Estimates for ideal, clean interfaces

surrogate r2SCAN+rVV10 gives orthorhombic Ba2ZnSb2 (010) on a tetragonal Ba3SiO5 (001) substrate a work of separation of 0.87 J/m².
surrogate r2SCAN+rVV10 gives trigonal PdTe2 (0001) on a hexagonal K3Bi (0001) substrate (remark: this method failed a lab check: work of separation) a work of separation of 0.59 J/m².
surrogate r2SCAN+rVV10 gives cubic LaSb (100) on a cubic AgSbF6 (110) substrate (remark: this method failed a lab check: work of separation) a work of separation of 0.77 J/m².
surrogate r2SCAN+rVV10 gives cubic Ta3Al2C (110) on a cubic K3AuO (110) substrate (remark: this method failed a lab check: work of separation) a work of separation of 1.77 J/m².